Co(10-10)/ML BiOCl; ML-r2SCAN+rVV10 with HSE06 band edges (remark: this method failed a lab check); barrier height ΦBn: -0.36 eV
Mo0.7Al0.07B0.23 metallic glass; ML-DFT-r2SCAN (remark: a learned potential made the glass); material density: 8.73 g/cm^3
TcMnAs2 (Pmn21, #31); ML-DFT-r2SCAN; estimated electronic band gap: 0.00 eV
Li5CuS3 (C2/c, #15); ML-DFT-HSE06; estimated electronic band gap: 3.31 eV